The following values are all machine-learning estimates of the named functional's results, rather than calculations or measurements. Some random noise has been added.

The estimated HSE06 data give the attachment energy (one extra neutral interstitial joining a neutral cluster, positive if bound) for interstitial Cu bound to a monovacancy with four Al substituted in its first shell in Si as 1.9 eV.
Estimated HSE06 neutral complex binding energy for Be on the La sublattice immediately neighbouring Re at a site normally held by La in La2O3: about 0.9 eV.
The estimated HSE06 value of the neutral-pair binding energy (positive when the pair is more stable than its separate neutral parts) for interstitial N directly beside Pd at a site normally held by Ga in β-Ga2O3 is 1.44 eV.
If you need the pair binding energy for an extra N atom between lattice sites and a single Co interstitial side by side in TiO2 (I41/amd) (remark: all defects neutral), estimated HSE06 gives 3.4 eV.
Turning to the first-neighbour pair formed by the Ni_Si substitutional defect and Co at an interstitial site in silicon, the estimated HSE06 defect-pair binding energy (all species neutral, positive for attraction) amounts to 1.72 eV.
Q: What is the estimated HSE06 binding energy (separated minus paired, all defects neutral) for the Ru interstitial and Na occupying one Ge site in adjacent positions in the SiGe (F-43m) lattice? A: 2.9 eV.
